- Pd6PtCu2 (space group #69): ML-r2SCAN meta-GGA minimum plasma frequency 5.0 eV
- SnNi2RhW (space group #123): ML-r2SCAN meta-GGA minimum plasma frequency 3.6 eV
- Ca3LaSc4Mn4Ni2Pt6 (space group #156): ML-r2SCAN meta-GGA minimum plasma frequency 1.6 eV
- LiAlSiGeRu2Pt2 (space group #25): ML-r2SCAN meta-GGA minimum plasma frequency 3.4 eV
- Y4Zn3Ga14Pt4 (space group #160): ML-r2SCAN meta-GGA minimum plasma frequency 2.3 eV
- Ce4Au2TeSe (space group #10): ML-r2SCAN+rVV10 minimum plasma frequency 1.4 eV
- Sr2Au3As (space group Imm2): ML-r2SCAN+rVV10 minimum plasma frequency 2.4 eV
- Sc8Mg (space group #139): ML-r2SCAN meta-GGA minimum plasma frequency 1.5 eV
- Nb7Fe6 μ phase: ML-r2SCAN meta-GGA minimum plasma frequency 1.8 eV
- Ir2NbAu (space group #123): ML-r2SCAN meta-GGA minimum plasma frequency 4.3 eV
- La2Y4Si2Sb3 (space group #147): ML-r2SCAN+rVV10 minimum plasma frequency 1.4 eV
- Ca2Au3Ga4In (space group #115): ML-r2SCAN meta-GGA minimum plasma frequency 4.9 eV
- La2RhCu (space group #38): ML-r2SCAN meta-GGA minimum plasma frequency 3.6 eV
- Li5MgGa7CuNi2 (space group R3m): ML-r2SCAN meta-GGA minimum plasma frequency 5.3 eV
- Sc2ZrAuN (space group #123): ML-r2SCAN meta-GGA minimum plasma frequency 2.6 eV
- Ni2RhPd (space group P4/mmm): ML-r2SCAN meta-GGA minimum plasma frequency 5.9 eV
- HfZn2Al6 (space group #12): ML-r2SCAN meta-GGA minimum plasma frequency 4.7 eV
- Ag2IrTe6 (space group R3): ML-r2SCAN+rVV10 minimum plasma frequency 2.4 eV
- LaScGe (space group #129): ML-r2SCAN meta-GGA minimum plasma frequency 1.9 eV
- Ba3La7Ag8Au7 (space group #11): ML-r2SCAN meta-GGA minimum plasma frequency 1.9 eV
- La3Au2In3 (space group #189): ML-r2SCAN meta-GGA minimum plasma frequency 2.9 eV
- Mg3Ag3Al2Ga (space group P-62m): ML-r2SCAN meta-GGA minimum plasma frequency 5.4 eV
- Ca3CuAgP4Au4 (space group #12): ML-r2SCAN meta-GGA minimum plasma frequency 1.6 eV
- LiSc2Pt2 (space group #71): ML-r2SCAN meta-GGA minimum plasma frequency 3.2 eV
- Sr2Ca10Zr3O15 (space group #111): ML-r2SCAN meta-GGA minimum plasma frequency 0.8 eV
- LaRhMgAg2 (space group #129): ML-r2SCAN meta-GGA minimum plasma frequency 3.8 eV
- La12Fe5Al (space group C2/m): ML-r2SCAN+rVV10 minimum plasma frequency 1.6 eV
- Ba3Mg4Ge2 (space group #12): ML-r2SCAN meta-GGA minimum plasma frequency 1.3 eV
- Sc2RhAl3 (space group #194): ML-r2SCAN meta-GGA minimum plasma frequency 1.9 eV
- V2Ti13 (space group P-62m): ML-r2SCAN meta-GGA minimum plasma frequency 1.9 eV
- Mg7Zn2Ni2 (space group #65): ML-r2SCAN meta-GGA minimum plasma frequency 4.8 eV
- Ni3In2Po2 (space group #12): ML-r2SCAN meta-GGA minimum plasma frequency 2.8 eV